crystal & theory & remark & density [g/cm³] \\
\hline
non-crystalline GeSbTe (atomic ratio Ge:Sb:Te = 5:35:60) & ML-r2SCAN+rVV10 & a learned potential made the glass & 5.83 \\
non-crystalline GeTeSeS (atomic ratio Ge:Te:Se:S = 16:20:50:14) & ML-r2SCAN+rVV10 & a learned potential made the glass & 4.31 \\
amorphous B42Al34Y24 oxide & ML-r2SCAN+rVV10 & a learned potential made the glass & 3.37 \\
amorphous Si53In24Zn23 oxide & ML-r2SCAN+rVV10 & a learned potential made the glass & 3.98 \\
a-ZrY (atomic ratio Zr:Y = 71:29) & ML-DFT (r2SCAN) & a learned potential made the glass & 5.81 \\
non-crystalline Si–B–O–N (31 at.% Si, 7.8 at.% B, 36.1 at.% O and 25.1 at.% N) & ML-r2SCAN+rVV10 & a learned potential made the glass & 2.47 \\
non-crystalline Hf–Si–Ta–O (14.4 at.% Hf, 8.9 at.% Si, 8.6 at.% Ta and 68.1 at.% O) & ML-r2SCAN+rVV10 & a learned potential made the glass & 6.77 \\
non-crystalline Al–Ga–O (32.8 at.% Al, 7.2 at.% Ga and 60 at.% O) & ML-r2SCAN+rVV10 & a learned potential made the glass & 3.57 \\